Machine-learning estimates (not first-principles results)

## amorphous Cu65Sr18Hf17 oxide
ML-r2SCAN+rVV10 results
remark: a learned potential made the glass
material density: 6.24 g/cm³